At the ML-r2SCAN level, Sc$_5$AsSe$_4$ (10$\bar{1}$7) in R$\bar{3}$m, no. 166 shows an electron work function of 3.11 eV.
According to ML-r2SCAN, the neutral Se vacancy in nickel selenite in Pnma, no. 62 (Se-rich) has an E$_{form}$ of 5.01 eV.
According to ML-r2SCAN, amorphous Si61Ta35Mg4 oxynitride with 17% N (remark: a learned potential made the glass) has an energy of formation (E$_{form}$) of -2.54 eV per atom.
At the ML-HSE06 + SOC level, the interface of GaSb with Al$_{0.6875}$Ga$_{0.3125}$As$_{0.4375}$Sb$_{0.5625}$ grown on InAs(001) (remark: this method failed a lab check) shows a valence band offset (GaSb relative to Al$_{0.6875}$Ga$_{0.3125}$As$_{0.4375}$Sb$_{0.5625}$) of 0.46 eV.
According to ML-r²SCAN+rVV10, amorphous La$_2$O$_3$–HfO$_2$–Al$_2$O$_3$ (35.1 mol% La$_2$O$_3$, 50.7 mol% HfO$_2$, 14.2 mol% Al$_2$O$_3$) (remark: a learned potential made the glass) has a Young's modulus E of 103 GPa.
At the ML-r²SCAN with HSE06's shift level, amorphous TiO$_2$–La$_2$O$_3$–HfO$_2$ (64.4 mol% TiO$_2$, 13 mol% La$_2$O$_3$, 22.6 mol% HfO$_2$) (remark: a learned potential made the glass; this method failed a lab check) shows a predicted E$_{Tauc}$ of 4.30 eV.
At the ML-r2SCAN level, Sr$_4$Al$_6$O$_{13}$ in I$\bar{4}$3m, no. 217 (temperature: 300) shows a r2SCAN-BTE orientationally averaged lattice thermal conductivity at room temperature in the isotopically pure limit of 2.96 W/mK.
According to ML-r²SCAN+U, NaFeSc$_4$O$_8$ in P2/m, no. 10 has an enthalpy of formation of -3.29 eV per atom.
At the ML model of the study of a defect (r²SCAN, against HSE06's band edges, with one trapped carrier's self-interaction removed) level, Ni on Zn's site in ZnAlPSe in Pmn21 (remark: further charges may be stable) shows a defect formation energy at mid-gap under the most favorable growth conditions of 0.99 eV.
According to ML-r2SCAN, Zr$_2$ZnSb$_3$ in P$\bar{4}$m2, no. 115 has a predicted VBM–CBM gap of 0.00 eV.
At the ML model of a dielectric-dependent hybrid + SOC level, the interface of La$_{0.5}$Y$_{0.5}$Al$_{0.5}$Sc$_{0.5}$O$_3$ with La$_{0.5}$Y$_{0.5}$Al$_{0.25}$Sc$_{0.75}$O$_3$ grown on Ba$_{0.5}$Pb$_{0.5}$TiO$_3$(001) (remark: this method failed a lab check) shows a valence band offset (La$_{0.5}$Y$_{0.5}$Al$_{0.5}$Sc$_{0.5}$O$_3$ relative to La$_{0.5}$Y$_{0.5}$Al$_{0.25}$Sc$_{0.75}$O$_3$) of -0.07 eV.
According to an ML model of a dielectric-dependent hybrid + SOC, the interface of BiInO$_3$ with KTaO$_3$ grown on BaTiO$_3$(001) (remark: this method failed a lab check) has a valence band offset (BiInO$_3$ relative to KTaO$_3$) of 0.82 eV.
According to ML-r²SCAN+rVV10 with HSE06 band edges, a NiGe(001) contact on La$_2$SiO$_5$(10$\bar{1}$), coincidence cell 2 (remark: this method failed a lab check) has an n-SBH of 2.55 eV.
At the ML-r²SCAN with HSE06 band edges level, Sr at the Al position in monocalcium aluminate in P2$_1$/c, no. 14 (in the growth that favours it most) (remark: further charges may be stable) shows a midgap formation energy of 2.57 eV.
According to ML-r²SCAN+rVV10, monolayer BiOCl on Pt3Sn(111) has a rigid work of separation of 0.34 J/m^2.
According to ML-r2SCAN, a TaPd$_3$/InAlAs$_2$(110) Schottky contact has an interfacial energy σ of 0.53 J/m^2.